crystal, theory, remark, ΔVt [V]
amorphous SiO2/HfO2 with a dipole layer of P oxide (10.9×10¹⁴ cations/cm²), ML-r2SCAN meta-GGA, a learned potential made the glass; this method failed a lab check; the HfO2 is largely crystalline, -0.478
a-SiO2/a-HfO2 heterostructure with a ternary oxide interlayer of 50 cation% Cs and 50 cation% V, ML-r2SCAN meta-GGA, a learned potential made the glass; this method failed a lab check; the HfO2 is largely crystalline, -1.273
a-SiO2/a-HfO2 heterostructure with a ternary oxide interlayer of 50 cation% Sc and 50 cation% Ge, ML-r2SCAN meta-GGA, a learned potential made the glass; this method failed a lab check; the HfO2 is largely crystalline, -0.084
a-SiO2/a-HfO2 heterostructure with a ternary oxide interlayer of 75 cation% Cs and 25 cation% Ti, ML-r2SCAN meta-GGA, a learned potential made the glass; this method failed a lab check; the HfO2 is largely crystalline, -1.722
a-SiO2/a-HfO2 heterostructure with a ternary oxide interlayer of 50 cation% Ac and 50 cation% Yb, ML-r2SCAN meta-GGA, a learned potential made the glass; this method failed a lab check; the HfO2 is largely crystalline, -0.468
a-SiO2/a-HfO2 heterostructure with a ternary oxide interlayer of 75 cation% Cs and 25 cation% Bi, ML-r2SCAN meta-GGA, a learned potential made the glass; this method failed a lab check; the HfO2 is largely crystalline, -1.949
amorphous SiO2/HfO2 with an oxide layer of 75% Tb and 25% W, ML-r2SCAN meta-GGA, a learned potential made the glass; this method failed a lab check; the HfO2 is largely crystalline, -0.287
amorphous SiO2/HfO2 stack with an oxide layer whose cations are 50% boron and 50% tungsten at a combined areal density of 3.6×10¹⁴ cm⁻², ML-r2SCAN meta-GGA, a learned potential made the glass; this method failed a lab check; the HfO2 is largely crystalline, -0.211
amorphous SiO2/HfO2 stack with an oxide layer whose cations are 50% tin and 50% vanadium at a combined areal density of 10.9×10¹⁴ cm⁻², ML-r2SCAN meta-GGA, a learned potential made the glass; this method failed a lab check; the HfO2 is largely crystalline, -0.144
a-SiO2/a-HfO2 heterostructure with a ternary oxide interlayer of 50 cation% Ce and 50 cation% Sc, ML-r2SCAN meta-GGA, a learned potential made the glass; this method failed a lab check; the HfO2 is largely crystalline, -0.382
amorphous SiO2/HfO2 stack with an oxide layer whose cations are 50% beryllium and 50% niobium at a combined areal density of 10.9×10¹⁴ cm⁻², ML-r2SCAN meta-GGA, a learned potential made the glass; this method failed a lab check; the HfO2 is largely crystalline, -0.029
a-SiO2/a-HfO2 heterostructure with a ternary oxide interlayer of 50 cation% Gd and 50 cation% Sm, ML-r2SCAN meta-GGA, a learned potential made the glass; this method failed a lab check; the HfO2 is largely crystalline, -0.475